Please note that all values here are machine-learned estimates of the indicated method's results, not actual calculations or measurements. Some random noise has been added.

Within the estimated DFT-r2SCAN approximation, the minimum segregation energy (interface minus semiconductor interior, at the most favourable site) for an interstitial Na atom at the interface of ZrGe2 on SiGe(110) (remark: an idealized interface) takes the value -1.42 eV.
With the estimated DFT-r2SCAN functional, the interfacial dopant segregation energy for Se on a host lattice site at the buried interface of Gd3Si5-covered Ge(001) (remark: an idealized interface) works out to -4.3 eV.
In the case of one Na atom in an interstitial position placed at the Ba-on-Si(001) interface (remark: an idealized interface), the solute segregation energy (energy with the dopant at its preferred interface site less that with it in the semiconductor) from estimated DFT-r2SCAN is -1.34 eV.
Estimated DFT-r2SCAN energy of segregation (dopant at the optimal interface site minus dopant in the semiconductor) for substitutional Ga at the interface that Si(001) forms with YIn3 (remark: an idealized interface): -1.0 eV.
The estimated DFT-r2SCAN interfacial segregation energy (energy at the preferred interface site, taking the semiconductor interior as zero) for interstitial Ag in the interfacial region of W/Si(111) (remark: an idealized interface) is -1.1 eV.
According to estimated DFT-r2SCAN, the segregation energy (minimum dopant energy over interface sites minus its energy within the semiconductor) for one Si atom in place of a host Ge atom at the Ge(001) face beneath a layer of Nb5Si3 (remark: an idealized interface) equals -0.19 eV.
For a system consisting of the amorphous Ta0.9Nb0.1O2.5/Si(001) interface with the Be_Si substitutional defect (remark: an idealized interface; a learned potential made the glass), the estimated DFT-r2SCAN segregation energy per atom (most stable interface position minus a position inside the semiconductor) is -0.9 eV.
This section concerns the Na (bcc)/Si(110) interface with a single Cr interstitial (remark: an idealized interface), whose minimum segregation energy (interface minus semiconductor interior, at the most favourable site) in estimated DFT-r2SCAN is -1.4 eV.
The value we adopt for the estimated DFT-r2SCAN segregation energy (energy change on moving the dopant from inside the semiconductor to its most stable interface site) of the As_Si substitutional defect placed at the Nb2Se3-on-Si(110) interface (remark: an idealized interface) is -0.9 eV.
For reference, the estimated DFT-r2SCAN segregation energy (energy change on moving the dopant from inside the semiconductor to its most stable interface site) for one N atom in place of a host Si atom where NiP3 (relaxed from COD 1526484) meets Si(110) (remark: an idealized interface) is -1.89 eV.
The entry for the B_i defect at the interface of LaSi on SiGe(001) (remark: an idealized interface) records the estimated DFT-r2SCAN segregation energy (negative when the best interface site is more stable than a site inside the semiconductor) as -3.5 eV.
For a system consisting of substitutional Zn at the buried interface of VN-covered Si(111) (remark: an idealized interface), the estimated DFT-r2SCAN best-site segregation energy is -1.2 eV.
In estimated DFT-r2SCAN, the segregation energy per dopant atom associated with Ru at an interstitial site at the Ge(001) face beneath a layer of Ru (remark: an idealized interface) is about -2.9 eV.
For the segregation energy (final minus initial energy as the dopant leaves the semiconductor interior for the best interface site) for one In atom in place of a host Si atom at the interface of Si(001) with an overlayer of amorphous Sc0.6La0.4O1.5 (remark: an idealized interface; a learned potential made the glass), the estimated DFT-r2SCAN value is -0.41 eV.
In the case of Ga substituting for Si at the plane of contact between amorphous La0.6Sc0.4O1.5 and SiGe(001) (remark: an idealized interface; a learned potential made the glass), the best-site segregation energy from estimated DFT-r2SCAN is -0.1 eV.
Turning to the N-on-Si substitution at the buried interface of Hf5Ge3-covered SiGe(110) (remark: an idealized interface), the estimated DFT-r2SCAN dopant segregation energy (best interface site relative to the semiconductor interior, negative if the interface is preferred) amounts to about -4.9 eV.
